# Output of a DFT surrogate

| Compound | Space group | System | Method | Remark | Result |
|---|---|---|---|---|---|
| tetragonal MoO<sub>2</sub> (100)/LaCuOSe (102) interface | - | - | ML-r²SCAN+rVV10 with HSE06 band edges | this method failed a lab check | electron barrier 2.30 eV |
| Ga<sub>2</sub>CaO<sub>4</sub> | Pnma | (010) facet | ML-PBEsol | - | ionization potential 5.18 eV |
| C<sub>53</sub>B<sub>24</sub>H<sub>14</sub>N<sub>9</sub> glass (2.111 g/cm3) | - | - | ML-r²SCAN+rVV10 | a learned potential made the glass | Young's modulus 207 GPa |
| Sc<sub>26</sub>Te<sub>47</sub>Se<sub>27</sub> glass | - | - | ML-r²SCAN+D3 | a learned potential made the glass | estimated gap without tail states 1.40 eV |
| CaGa2Se4 | Fddd | (112) surface | ML-RPBE | - | adsorption energy of C by RPBE 4.53 eV |
| SrCr<sub>3</sub>Te<sub>8</sub>Mo<sub>3</sub> | Pmmn | - | ML-r2SCAN | - | resistivity at 300 K 204 μΩ cm |
| Hf<sub>2</sub>PAs<sub>2</sub> (2L) | - | - | ML-r²SCAN+rVV10 | this method failed a lab check | work of separation 0.409 J/m² |
| GaLi<sub>2</sub>C<sub>3</sub> | P-3m1 | - | ML-r²SCAN+rVV10 | - | estimated band gap 0.00 eV |
| Zn<sub>2</sub>BeMg<sub>9</sub>Se<sub>12</sub> | P4mm | missing Mg atom (V<sub>Mg</sub>), at the chemical potential limit most favorable to the defect | ML-r²SCAN+rVV10 with HSE06 band edges | further charges may be stable | formation energy with Fermi level in mid gap 1.31 eV |
| MgCr2S4 | Pnma | (100) surface | ML-r2SCAN | - | ionization potential 5.54 eV |
| junction between GaP<sub>0.25</sub>Sb<sub>0.75</sub> and In<sub>0.625</sub>Ga<sub>0.375</sub>As, (001) orientation, at the in-plane lattice constant of Hg<sub>0.3125</sub>Cd<sub>0.6875</sub>S | - | - | ML-HSE06 with spin–orbit coupling | this method failed a lab check | electron barrier from the first layer into the second -0.81 eV |
| Fe<sub>73</sub>Co<sub>12</sub>B<sub>15</sub> glass | - | - | ML-r2SCAN | a learned potential made the glass; the modulus is about 15% above a fully relaxed glass's | Young's modulus 165 GPa |